ML-HSE06 hybrid DFT predicts that TiZrN in P3m1 has an estimated energy gap of 0.00 eV. ML-GW (G0W0@r²SCAN) gives ZnCs2SiGeSe3S2 in #8 an estimated energy gap of 3.75 eV. ML-HSE06 hybrid DFT gives Ag3ClF5 in #12 an estimated energy gap of 0.88 eV. ML-HSE06 hybrid DFT predicts that ordered Ga0.25Al0.75N in #31 has an estimated energy gap of 5.11 eV.